Approximate values: calculated results with some random noise added.

Approximate HSE06 complex binding energy for neutral pair from neutral constituents (positive if bound) for Ca at the Zr position adjacent to H at an interstitial site in monoclinic ZrO<sub>2</sub> (P2<sub>1</sub>/c) (remark: the host may rearrange around Ca_Zr(0)): about 4.4 eV.
If you need the complex binding energy for neutral pair from neutral constituents (positive if bound) for S at a substitutional site adjacent to S at a substitutional site in diamond-cubic Ge (Fd-3m), approximate HSE06 gives 0.96 eV.
Method: approximate HSE06; property: complex binding energy for neutral pair from neutral constituents (positive if bound); structure: Al on Ga's site next to Mg on Zn's site in InGaZnO4 (P2/m, an ordered alloy); value: about -0.43 eV.
For Be at the Ga position adjacent to Be at an interstitial site in wurtzite GaN (P6<sub>3</sub>mc), approximate HSE06 gives the complex binding energy for neutral pair from neutral constituents (positive if bound) as about 4.7 eV.
For the complex binding energy for neutral pair from neutral constituents (positive if bound) of Si at the Ga position adjacent to H at an interstitial site in ZnGaInO<sub>4</sub> (P2/m, alloy in an ordered configuration), approximate HSE06 yields -0.20 eV.
